Estimates for ideal, clean interfaces

crystal	functional	remark	work of separation [J/m2]
hexagonal AuSn(10$\bar{1}$0)/3C-Ag(111) interface	ML-estimated r²SCAN+rVV10	-	1.5
body-centered cubic Mo(100)/cubic SrS(100) interface	ML-estimated r²SCAN+rVV10	this method failed a lab check: work of separation	1.3
Im-3m Ta(110) on Fm-3m Ir2P(110)	ML-estimated r²SCAN+rVV10	-	5.3
cubic SiC$_2$N$_4$(111)/trigonal CaCd$_2$Sb$_2$(0001) interface	ML-estimated r²SCAN+rVV10	-	0.8
β-Co(111)/tetragonal PdS(101) interface	ML-estimated r²SCAN+rVV10	this method failed a lab check: work of separation	2.3
tetragonal W$_2$B(101)/cubic TmMg(100) interface	ML-estimated r²SCAN+rVV10	-	3.8
Ce(111) coating on CuAl2-type Ta$_2$B(101)	ML-estimated r²SCAN+rVV10	this method has passed no lab check, and failed one on pairs that react	3.6
orthorhombic V$_3$B$_4$(110)/cubic CaSe(100) interface	ML-estimated r²SCAN+rVV10	this method failed a lab check: work of separation	1